titanium disilicide deposited on c-BN (001) / ML-r2SCAN with HSE06 band edges (remark: this method failed a lab check) / n-type barrier height: 3.08 eV
BaCaBRh<sub>2</sub>SeN<sub>2</sub> (P4/nmm, No. 129) / ML-r²SCAN / formation enthalpy: -1.08 eV atom⁻¹
MnFeCu2O4 (P63/mmc) / ML-r2SCAN+U / G: 46.2 GPa
amorphous In0.7Ti0.3O1.65 on AlGaAs2 / ML-r2SCAN with hybrid band edges (remark: a learned potential made the glass; this method failed a lab check) / conduction-band offset ΔE<sub>c</sub> (In<sub>0.7</sub>Ti<sub>0.3</sub>O<sub>1.65</sub> relative to AlGaAs<sub>2</sub>): -1.02 eV